LaAuTe (P6_3/mmc) / ML-HSEsol / predicted band gap: 0.00 eV
SrCaB4C8 (Cm) / ML-HSE06 / predicted band gap: 0.54 eV
NaCuF2 (R-3m) / ML-HSE06 / predicted band gap: 3.72 eV
BaLuYTiO6 (Pc) / ML-HSE06 / predicted band gap: 4.68 eV
V4W5O25 (I-4) / ML-PBE0 / predicted band gap: 3.63 eV
La2CTe (P6_3/mmc) / ML-HSE06 / predicted band gap: 0.10 eV
SrZn8Hg7O16 (R3) / ML-HSE06 / predicted band gap: 2.27 eV
Mg2PN3 (Cmc2_1) / ML-evGW0 / predicted band gap: 6.17 eV
Y4RhTe2Se (P2/m) / ML-HSE06 / predicted band gap: 0.00 eV
K3Gd(PO4)2 (P2_1/m) / ML-HSE06 / predicted band gap: 6.80 eV
CuMg11Ni12O24 (C2/m) / ML-HSE06 / predicted band gap: 2.87 eV
Nd8Ni4O17 (I4_1/amd) / ML-HSE06 (remark: 4f levels left out) / predicted band gap: 0.00 eV
Y4Th2Ni2IrRh (P-62m) / ML-HSE06 / predicted band gap: 0.00 eV
InSc3(BO3)4 (P2_1/c) / ML-HSE06 / predicted band gap: 6.08 eV
CeGeO4 (I4_1/amd) / ML-DD-r2SCANH with spin-orbit coupling / predicted band gap: 4.13 eV
Zr4GeAu4 (C2/m) / ML-HSE06 / predicted band gap: 0.00 eV
K2BaZnCu2Sn2Se8 (P3) / ML-HSE06 / predicted band gap: 1.69 eV
SrCa2GeI2 (F222) / ML-HSE06 / predicted band gap: 1.25 eV
Lu4I3Br9 (Pm) / ML-HSE06 / predicted band gap: 4.39 eV
MgPO4·5H2O (P-1) / ML-HSE06 / predicted band gap: 6.67 eV
SrCa2Mg2HgO6 (Cc) / ML-DD-r2SCANH with spin-orbit coupling / predicted band gap: 4.03 eV
CuSeO4 (P-1) / ML-HSE06 / predicted band gap: 3.93 eV
Sc2SnSe4 (Pnma) / ML-HSE06 / predicted band gap: 1.55 eV
SrCa2Al6B22 (P1) / ML-HSE06 / predicted band gap: 0.36 eV
Li2Pb3Br8 (C2/m) / ML-HSE06 / predicted band gap: 3.78 eV
CaWO4 (I4_1/a) / ML-evGW0 / predicted band gap: 6.92 eV
CsAsCl4 (I222) / ML-DD-r2SCANH with spin-orbit coupling / predicted band gap: 5.76 eV
CuPd3Co6 (Cmmm) / ML-HSE06 / predicted band gap: 0.00 eV
Ra9Hg2Se9 (Cmcm) / ML-G0W0 with spin-orbit coupling / predicted band gap: 2.13 eV
Mg2ZnSiO6 (I-42m) / ML-HSE06 / predicted band gap: 4.28 eV
Zr12H25NO13 (P1) / ML-HSE06 / predicted band gap: 1.51 eV
Cd2V2O7 (P-1) / ML-HSE06 / predicted band gap: 4.05 eV